Neural-network predictions for real and hypothetical materials (not calculations).

Formula	Space group	Theory	Estimated band gap [eV]
Zn8GaAl15O32	R-3m	ML-HSE06	5.9
CsGaTiS3	P-1	ML-HSE06	1.4
K7MgScI2Cl10	C2/c	ML-HSE06	4.6
SrCaCr2O8	Pmc21	ML-HSE06	4.1
LiBaAlO3	P21	ML-HSE06	5.7
MgAlPO	Pna21	ML-HSE06	3.1
SrSe3	P-421m	ML-GW (G0W0 from r2SCAN)	2.2
SrMg(CO3)2	Pmc21	ML-HSE06	6.8
Cu4CdZnPt2O8	P2/c	ML-HSEsol	2.1
Y2MgSi4AgPd2	P-3m1	ML-HSE06	0.0
ScZn3As3	P63mc	ML-HSE06	0.6
MgCdAsCl	I212121	ML-HSE06	1.9
Ca2SeBaO6	P21/c	ML-HSE06	4.5
C8H9N3	P21/c	ML-HSE06	4.0
Cs2MnCl4	I4/mmm	ML-HSE06	5.5
YGeSeS2	Cc	ML-HSE06	2.2
Ba2COF5	P3	ML-HSE06	7.2
Ca2VWO6	I41/amd	ML-HSE06	0.7
N13H16O4	P-1	ML-HSE06	3.4
ZrOsO4	I41md	ML-HSE06	1.4
AcNi4O8	P31	ML-HSE06	1.8
C14H16MoN2O6	P21/c	ML-HSE06	3.7
MgBF2	Pmmn	ML-HSE06	1.2
Re2O7	R-3	ML-HSE06	4.9
BeGaPSe	P3m1	ML-HSE06	2.6
MgCdAl4As4Te2	Pmc21	ML-HSE06	2.1
Cu6Cd3Sb4S12	R3	ML-HSE06	1.6
CdMo3I2Cl6O12	P-1	an ML model of an optimally tuned hybrid with spin-orbit coupling	3.9
Pd8Sn2B	Immm	ML-HSE06	0.0
Ba2Cu2PaS5	C2/m	ML-HSE06	1.4
AlB3N4	P-43m	ML-HSE06	5.0
ZnPdSe2	P42/mmc	ML-DD-RSH-CAM with spin-orbit coupling	1.3